Source of all values: a machine-learned model estimating the named method's output, not calculations or measurements. Some random noise has been added.

Entry for a pair made of an aluminum vacancy and indium on the aluminum site in rhombohedral lanthanum aluminium oxide (R3̄c): estimated HSE binding energy (energy released on pairing) for neutral defects = about 0.30 eV.
Next is Si on O's site next to interstitial Ru in rutile SnO2 (P42/mnm), where estimated HSE puts the binding energy (positive if they attract) (between neutral defects) at 2.3 eV.
According to estimated HSE, the complex binding energy for neutral pair from neutral constituents (> 0 is attractive) for a vacancy of O next to interstitial Pd in monoclinic ZrO2 (P21/c) equals about 2.7 eV.
At the estimated HSE level, the defect binding energy (pair and separate parts all uncharged, positive means bound) for a single Mo vacancy in the first coordination shell of one Zn atom in place of a host Te atom in single-layer MoTe2 is 1.84 eV.
Estimated pairing energy (neutral pair from neutral constituents, > 0 is attractive) for the W_Ce–Re_Ce center in ceria (CeO₂) (estimated HSE): about 1.2 eV.
Property: E_bind (positive if bound) for neutral pair from neutral constituents; system: a P_O-v_O pair in alpha-alumina (R-3c); estimated HSE value: 3.91 eV.
Question: For a Bi–Ru defect pair (Bi_O–Ru_Sc) in C-type Sc2O3, what is the binding energy for neutral pair from neutral constituents (energy released on pairing) in estimated HSE? Answer: 2.4 eV.
For the Zn_i-Sr_Ti associate in anatase titanium(IV) oxide (No. 141), the estimated HSE binding energy Eb (neutral defects, energy released on pairing) is 3.87 eV.
Estimated HSE | the Ru–Co complex (Ru_Cd–Co_i) in zincblende cadmium telluride (F-43m, cubic) | E_bind (isolated defects minus complex) for neutral defects | 1.5 eV
Evaluating the binding energy (positive if they attract) (between neutral defects) for the Ti-Bi pair (Ti_i–Bi_O) in C-type scandium sesquioxide with estimated HSE gives 3.2 eV.
Going by estimated HSE, the binding energy for neutral defects (energy cost of separating the pair) for a pair made of a rhenium dopant on a magnesium site and an aluminum interstitial defect (Re$_{\mathrm{Mg}}$–Al$_{\mathrm{i}}$) in Mg1 O1 (Fm$\bar{3}$m) should be 3.2 eV.
Estimated HSE puts the pair binding energy for neutral defects (> 0 is attractive) for the Al-C pair (Al(i)–C(i)) in cubic CaF2 at 4.77 eV.
What does estimated HSE give for the binding energy (positive if they attract) (between neutral defects) of Cl on S's site next to interstitial Na in 2H-WS2 (P63/mmc)? 0.5 eV.
The estimated HSE result for the Eb (> 0 is attractive) for neutral pair from neutral constituents of V_W–Bi_W in 2H-Se2W is about 0.55 eV.
Turning to Pd on the W sublattice immediately neighbouring the F_Se substitutional defect in single-layer WSe2, the estimated HSE neutral-pair binding energy amounts to about 2.67 eV.
According to estimated HSE, the binding energy (positive if they attract) (between neutral defects) for a La atom occupying an In lattice site neighboring S at an interstitial site (La_In–S_i) in CuAu-type In0.5Ga0.5As (ordered alloy) equals 1.6 eV.
For a calcium-on-zinc substitution adjacent to a vacancy on the zinc sublattice in wurtzite ZnO (P63mc, No. 186), the estimated HSE pair binding energy (neutral defects, isolated defects minus complex) is about 0.4 eV.
Note that the estimated HSE complex binding energy (positive if bound) for neutral defects for Li on Si's site next to interstitial Zn in 4H-SiC (P63mc) is 6.9 eV.
